Crystal & Symmetry & Theory & Result \\
\hline
rhombohedral F$_6$TcTi & #166 & ML-r2SCAN+U and HSE06 & high-frequency dielectric constant ε$_∞$ 2.86 \\
orthorhombic Al$_2$MgTe$_4$ & #25 & ML-r2SCAN & r2SCAN electronic dielectric constant 6.41 \\
BaLaCuTe3 & Pbcn & ML-HSE06 & high-frequency dielectric constant ε$_∞$ 7.49 \\
SrS2 & I4/mcm & ML-r2SCAN and r2SCAN+rVV10 & high-frequency dielectric constant ε$_∞$ 5.03 \\